the Ir(001)–BAs(110) interface was studied in ML-r2SCAN+rVV10 with HSE06 band edges, where its electron barrier equals 1.56 eV. the Pt3Sn(111)–Y2SiO5(−111) interface was studied in ML-r2SCAN+rVV10 with HSE06 band edges, where its electron barrier equals 3.65 eV. Ag(111) on Ca-ended CaTiO3(010) (orthorhombic perovskite structure) was studied in ML-r2SCAN+rVV10 with HSE06 band edges, where its electron barrier equals 1.53 eV. Ag(111) on LiNbO3(11−20) (lithium niobate structure) was studied in ML-r2SCAN+rVV10 with HSE06 band edges, where its electron barrier equals 0.77 eV.